# Predictions of a model fitted to DFT for possibly hypothetical materials (not simulated directly)

monoclinic C12H12N2O4 (space group Cc) by ML-r²SCAN+rVV10 → effective mass of electrons 6 m_e
cubic Rb2AgInI6 (space group Fm-3m) by ML-r²SCAN+rVV10 → effective mass of electrons 0.17 m_e
monoclinic Bi2FeScO6 (space group Cm) by ML-r²SCAN+U → effective mass of electrons 0.7 m_e
trigonal BaPaMoO6 (space group P-31c) by ML-r²SCAN → effective mass of electrons 5 m_e